Predictions of a model fitted to DFT for known or invented materials (not simulated directly).

Ta₃VP₂ (space group P6₃/mmc) by ML-optB86b-vdW → formation energy from the elements -0.74 eV/atom